Formula & Functional & Remark & Result \\
\hline
amorphous Hf36Si33Sr31 oxynitride with 41% N & ML-r²SCAN with HSE06's shift & a learned potential made the glass; this method failed a lab check & predicted Tauc gap energy E$_{T}$ 3.88 eV \\
TaS$_{3}$(10$\bar{1}$) [P2$_{1}$/m]/RbErO$_{2}$(10$\bar{1}$4) [R$\bar{3}$m] Schottky contact & ML-r²SCAN+rVV10 with HSE06 band edges & this method failed a lab check; 4f levels left out & E$_{c}$ − E$_{F}$ at the interface 4.00 eV \\